Estimates, from a fitted model

For each compound: ML-estimated lattice constant a [Angstrom]; ML-estimated characteristic Debye temperature [kelvins]; ML-estimated shear modulus [GPa]
Co₁₁As₈ (cobalt arsenide) (P4₁2₁2), 7.5 362 65
Ce33Al13B18C34 (Im-3m), 5.86 395 67
Zr2Pd2Sn (P4/mbm), 7.4 285 54
ScTl₃ intermetallic (Pm3̄m), 4.47 133 14.2
clathrate-II Na₂CsGe₁₇, 14.6 271 28.9
Sr5Cl3O12F (P63/m), 8.5 317 20.4
YbH₆Al₃P₆N₆O₃ (P6₃/mcm), 8.4 413 25.2
Ba3CaAs4O12 (Im-3), 9.3 317 29.8